# Output of a DFT surrogate for known or invented materials

amorphous titanium aluminum hafnium oxide (Al/(Ti+Al+Hf) = 0.43, Hf/(Ti+Al+Hf) = 0.08); ML-r²SCAN (remark: a learned potential made the glass); static dielectric constant ε0 18.2